Estimated by a model fitted to DFT

Task: estimate the ML-estimated HSE result for the fluorine–fluorine complex ($\mathrm{F_{C}}$–$\mathrm{F_{i}}$) in cubic diamond (C) (remark: shallow levels aren't counted).
Answer: (+1/0) charge transition level above the VBM 2.52 eV

Q: What does surrogate HSE give for interstitial Li next to interstitial N in MgO (Fm-3m)?
A: The complex binding energy (energy released on pairing) for $\mathrm{Li_{i}}^{•}$ + $\mathrm{N_{i}}^{×}$ -> ($\mathrm{Li_{i}}$-$\mathrm{N_{i}}$)$^{•}$ is 0.23 eV.

Task: estimate the estimated HSE result for S on As's site next to W on Ga's site in zinc-blende GaAs (F-43m) (remark: shallow levels aren't counted).
Answer: (+2/+1) charge transition level above the VBM 0.6 eV

Q: What does estimated HSE give for the nickel–carbon complex ($\mathrm{Ni_{Si}}$–$\mathrm{C_{i}}$) in 4H-SiC?
A: The complex binding energy (energy released on pairing) for $\mathrm{Ni_{Si}}$′ + $\mathrm{C_{i}}^{•}$ -> ($\mathrm{Ni_{Si}}$-$\mathrm{C_{i}}$)$^{×}$ is 2.61 eV.

Task: estimate the ML-predicted HSE result for Si on Ga's site next to Te on O's site in β-Ga2O3 (C2/m).
Answer: complex binding energy (energy released on pairing) for $\mathrm{Si_{Ga}}^{•}$ + $\mathrm{Te_{O}}^{••••}$ -> ($\mathrm{Si_{Ga}}$-$\mathrm{Te_{O}}$)$^{•••••}$ -1.34 eV

Task: estimate the ML-estimated r²SCAN result for vacancy-assisted diffusion of substitutional arsenic on oxygen sites in Y$_2$O$_3$ (Ia-3) (bixbyite, charge state -1).
Answer: migration barrier 2.81 eV

Task: estimate the surrogate r²SCAN result for yttrium interstitial migration in LaAlO$_3$ (R-3c) (rhombohedral, charge state +3).
Answer: migration barrier 2.12 eV

Task: estimate the ML-predicted HSE result for the aluminum–strontium complex ($\mathrm{Al_{Si}}$–$\mathrm{Sr_{Si}}$) in quartz (SiO$_2$) (P3$_2$21).
Answer: complex binding energy (energy released on pairing) for neutral defects 1.96 eV

Task: estimate the ML-HSE result for the carbon–chromium complex ($\mathrm{C_{i}}$–$\mathrm{Cr_{i}}$) in Si-I.
Answer: complex binding energy (energy released on pairing) for neutral defects 2.21 eV

Task: estimate the ML-predicted HSE result for the molybdenum–sulfur complex ($\mathrm{Mo_{Zn}}$–$\mathrm{S_{O}}$) in wurtzite ZnO (P6$_3$mc) (remark: shallow levels aren't counted).
Answer: (+2/+1) charge transition level above the VBM 1.75 eV

Task: estimate the ML-predicted HSE result for the scandium–carbon complex ($\mathrm{Sc_{Al}}$–$\mathrm{C_{i}}$) in wurtzite AlN (P6$_3$mc) (remark: shallow levels aren't counted).
Answer: (+4/+2) charge transition level above the VBM 0.67 eV

Q: What does estimated HSE give for vacancy-assisted diffusion of substitutional tellurium on phosphorus sites in GaP (F-43m) (zinc-blende, charge state +2)?
A: The migration barrier is 3.21 eV.

Task: estimate the ML-HSE result for the arsenic–gallium complex ($\mathrm{As_{Zr}}$–$\mathrm{Ga_{Zr}}$) in monoclinic ZrO$_2$.
Answer: complex binding energy (energy released on pairing) for $\mathrm{As_{Zr}}$′ + $\mathrm{Ga_{Zr}}$′ -> ($\mathrm{As_{Zr}}$-$\mathrm{Ga_{Zr}}$)′′ 0.15 eV

Task: estimate the estimated HSE result for the strontium–hydrogen complex ($\mathrm{Sr_{Ga}}$–$\mathrm{H_{i}}$) in InGaZnO$_4$ (P2/m) (an ordered alloy).
Answer: complex binding energy (energy released on pairing) for $\mathrm{Sr_{Ga}}$′ + $\mathrm{H_{i}}^{•}$ -> ($\mathrm{Sr_{Ga}}$-$\mathrm{H_{i}}$)$^{×}$ 0.72 eV

Task: estimate the estimated HSE result for the molybdenum–copper complex ($\mathrm{Mo_{Hf}}$–$\mathrm{Cu_{i}}$) in monoclinic HfO$_2$ (P2$_1$/c) (remark: shallow levels aren't counted).
Answer: (0/-2) charge transition level above the VBM 4.97 eV

Q: What does ML-estimated HSE give for the beryllium–potassium complex ($\mathrm{Be_{Al}}$–$\mathrm{K_{Al}}$) in α-Al$_2$O$_3$ (remark: shallow levels aren't counted)?
A: The (+1/0) charge transition level above the VBM is 1.19 eV.

Q: What does ML-estimated HSE give for the oxygen–zinc complex ($\mathrm{O_{Zr}}$–$\mathrm{Zn_{Zr}}$) in zircon-type ZrSiO$_4$?
A: The complex binding energy (energy released on pairing) for $\mathrm{O_{Zr}}$′′′′ + $\mathrm{Zn_{Zr}}$′′ -> ($\mathrm{O_{Zr}}$-$\mathrm{Zn_{Zr}}$)′′′′′′ is -1.63 eV.

Q: What does estimated HSE give for Ga on O's site next to interstitial Na in bixbyite In2O3 (Ia-3)?
A: The complex binding energy (energy released on pairing) for Fermi energy at the conduction band edge is 0.68 eV.

Task: estimate the estimated HSE result for the antimony–nitrogen complex ($\mathrm{Sb_{Zn}}$–$\mathrm{N_{i}}$) in sphalerite ZnSe.
Answer: complex binding energy (energy released on pairing) for neutral defects 1.76 eV

Q: What does estimated HSE give for the germanium–tin complex ($\mathrm{Ge_{Si}}$–$\mathrm{Sn_{Si}}$) in β-Si$_3$N$_4$?
A: The complex binding energy (energy released on pairing) for neutral defects is -0.09 eV.

Task: estimate the ML-HSE result for the carbon–fluorine complex ($\mathrm{C_{Ga}}$–$\mathrm{F_{i}}$) in wurtzite GaN.
Answer: complex binding energy (energy released on pairing) for neutral defects 4.01 eV

Q: What does ML-estimated HSE give for a pair made of iron replacing zinc and potassium replacing zinc in sphalerite (zinc sulfide)?
A: The complex binding energy (energy released on pairing) for $\mathrm{Fe_{Zn}}^{×}$ + $\mathrm{K_{Zn}}$′ -> ($\mathrm{Fe_{Zn}}$-$\mathrm{K_{Zn}}$)′ is 0.14 eV.

Q: What does ML-predicted HSE give for the fluorine–niobium complex ($\mathrm{F_{S}}$–$\mathrm{Nb_{Mo}}$) in 2H-MoS$_2$?
A: The complex binding energy (energy released on pairing) for $\mathrm{F_{S}}^{×}$ + $\mathrm{Nb_{Mo}}$′ -> ($\mathrm{F_{S}}$-$\mathrm{Nb_{Mo}}$)′ is 0.27 eV.

Task: estimate the surrogate HSE result for the silver–zirconium complex ($\mathrm{Ag_{Cu}}$–$\mathrm{Zr_{Cu}}$) in cuprite (Cu$_2$O) (remark: shallow levels aren't counted).
Answer: (+1/0) charge transition level above the VBM 1.68 eV